Estimated by a model fitted to DFT

The vanadium interstitial complexed with S replacing N in BN (space group F$\bar{4}$3m) was studied in surrogate HSE06, where its complex binding energy (neutral pair from neutral constituents, positive = bound) equals 2.17 eV. Na on Be's site next to a vacancy of Be in wurtzite BeO was studied in surrogate HSE06 (remark: shallow levels aren't counted), where its transition level above valence band (-2/-3) equals 3.67 eV. Within ML-estimated HSE06, C on Hf's site next to interstitial Ni in monoclinic HfO2 (space group P21/c) is found to have an energy gain upon C_Hf(-4) + Ni_i(-1) → C_Hf–Ni_i(-5) of 2.57 eV. Within ML-HSE06, interstitial F and one Be atom in place of a host Al atom on neighbouring sites in alpha-Al2O3 (space group R-3c) is found to have a binding energy (positive if they attract) (Fermi level at the conduction band's bottom) of -0.24 eV. Mg_Ti–V_Ti pair in TiSi2 (C54) was studied in ML-predicted r2SCAN, where its migration energy equals 3.93 eV. La on Ga's site next to Mg on Ga's site in β-Ga2O3 was studied in ML-HSE06, where its binding energy associated with La_Ga(+1) + Mg_Ga(0) → La_Ga–Mg_Ga(+1) equals 0.46 eV. Within estimated HSE06, Ge at a site normally held by Si adjacent to a single Fe atom replacing Si in α-quartz SiO2 (space group P3221) (remark: shallow levels aren't counted) is found to have a -1/-2 level, VBM-referenced of 7.75 eV. Within ML-predicted HSE06, a complex of the Hf-on-W substitution and one Be atom in place of a host W atom at nearest-neighbour separation in bulk 2H-WSe2 (remark: shallow levels aren't counted) is found to have a ε(-2/-3) measured down from the conduction band edge of 0.16 eV. The Co_i defect with one Mn atom in an interstitial position as its nearest neighbour in rutile SnO2 (space group P42/mnm) was studied in estimated HSE06 (remark: shallow levels aren't counted), where its ε(+4/+3) − E_V equals 1.37 eV. Y on Ga's site next to interstitial N in wurtzite GaN was studied in ML-HSE06, where its neutral complex dissociation energy equals 0.32 eV. Within ML-HSE06, Sn at a Si site next to a Na atom at an interstitial site in HfSiO4 (space group I41/amd) (remark: shallow levels aren't counted) is found to have a (-1/-2) level measured from the valence band maximum of 7.09 eV. Within estimated HSE06, the -2 state of Mn_Al bound to a nearest-neighbour Al vacancy in wurtzite AlN is found to have a migration energy of 2.61 eV. The Mn_i defect as a nearest neighbour of Ga on the Zr sublattice in baddeleyite (ZrO2) was studied in estimated HSE06 (remark: shallow levels aren't counted), where its E(+4/+3) − E_VBM equals 0.04 eV. Within ML-predicted HSE06, the Zn_Si-Si_i pair in β-Si3N4 is found to have a binding energy of the complex formed via Zn_Si(0) + Si_i(+2) → Zn_Si–Si_i(+2) of 3 eV. Within estimated HSE06, As on Si's site next to interstitial vanadium (V, which isn't a vacancy) in diamond cubic Si (space group Fd-3m) (remark: shallow levels aren't counted) is found to have a transition level above valence band (+1/0) of 0.82 eV. Within estimated HSE06, the S_O-V_Zn complex in InGaZnO4 (space group P2/m) (an ordered alloy) (remark: shallow levels aren't counted) is found to have a ε(+2/0) referenced to the valence band edge of 1.78 eV. Within estimated HSE06, Sc on Ge's site next to Zn on Si's site in zinc-blende SiGe (an ordered alloy) (remark: shallow levels aren't counted) is found to have a thermodynamic 0/-1 level above the valence band of 0.14 eV. S occupying one O site and a single Ge vacancy side by side in alpha-quartz GeO2 (space group P3121) was studied in ML-estimated HSE06 (remark: shallow levels aren't counted), where its transition level above valence band (0/-2) equals 4.28 eV. Within surrogate HSE06, Si-site Ru with an adjacent Si vacancy in charge state -2 in SiC (space group F-43m) (3C) is found to have a rate-limiting migration barrier of 4.06 eV. Mg substituting for La next to a H_i interstitial in A-La2O3 was studied in ML-predicted HSE06, where its binding energy (positive if they attract) (Fermi level at mid-gap) equals 0.65 eV. Within ML-HSE06, vacancy-assisted W on Ga sites (with V_Ga) with charge 0 in GaAs (zinc-blende) is found to have a migration barrier of 2.32 eV. The 1NN complex of Zn on the Y sublattice with In occupying one Y site in cubic Y2O3 (space group Ia-3) was studied in surrogate HSE06, where its binding energy for all-neutral constituents equals 0.28 eV. Within ML-predicted HSE06, the O_As substitutional defect paired with one Ge atom in place of a host Al atom at nearest-neighbour distance in zinc-blende AlAs is found to have a binding energy for E_F pinned at the conduction band's bottom of 1.25 eV. Vacancy-mediated Te_O (V_O partner), q = 0 in Sc2O3 (space group Ia-3) (bixbyite) was studied in ML-predicted r2SCAN, where its kinetic barrier to long-range diffusion equals 3.43 eV. Interstitially diffusing Be in charge state +2 in bulk 2H-WS2 was studied in ML-estimated r2SCAN, where its migration barrier equals 0.59 eV. Within ML-estimated HSE06, Na in place of one Zr atom paired with a Sc atom occupying a Hf site in HfZrO4 (space group Pc) (an ordered alloy) is found to have a fixed-charge binding energy for Na_Zr(0) + Sc_Hf(-1) → Na_Zr–Sc_Hf(-1) of 0.58 eV. Ca on Ti's site next to Y on Ti's site in anatase TiO2 was studied in surrogate HSE06, where its binding energy (positive if they attract) (Ca_Ti(0) + Y_Ti(-1) → Ca_Ti–Y_Ti(-1)) equals 0.15 eV. Be occupying one B site adjacent to a single Mn interstitial in zinc-blende BAs was studied in estimated HSE06, where its neutral-state association energy equals 2.09 eV. The Al_Si-Cu_Si pair in sinoite (Si2N2O) was studied in surrogate HSE06, where its E_B (neutral) equals 0.64 eV. Within ML-HSE06, mobile interstitial Mn with charge +1 in GaP (zinc-blende) is found to have a migration barrier of 0.53 eV. Br on the O site paired with a O vacancy, q = +3 in Y3Al5O12 (garnet) was studied in estimated r2SCAN, where its diffusion barrier equals 1.96 eV. Within ML-predicted r2SCAN, N migration by the interstitial mechanism in ZrSiO4 (space group I41/amd) (zircon-type, charge -1) is found to have a kinetic barrier to long-range diffusion of 1.19 eV.